Estimated by a model fitted to DFT

Compound & Theory & Remark & Separation work [J m⁻²] \\
\hline
monoclinic Pt$_{5}$Se$_{4}$(001) on tetragonal cadmium tin phosphide (110) & ML-r2SCAN+rVV10 & this method failed a lab check: work of separation & 0.92 \\
cubic Co$_{2}$MnSi(110) on tetragonal Cr$_{5}$B$_{3}$(001) & ML-r2SCAN+rVV10 & - & 5.18 \\
orthorhombic SrSn(001) on tantalum nitride (10$\bar{1}$0) [P$\bar{6}$2m] & ML-r2SCAN+rVV10 & - & 2.42 \\
P6/mmm LaZn5(10-10) on Fm-3m NaCl(100) & ML-r2SCAN+rVV10 & this method failed a lab check: work of separation & 0.45 \\